Estimates for ideal, clean interfaces

compound & theory & remark & ideal work of separation [J/m^2] \\
\hline
Cu3Au(111) on MoB2(01−12) (rhombohedral MoB2 structure) & estimated r2SCAN+rVV10 & this method has passed no lab check, and failed one on pairs that react & 3.15 \\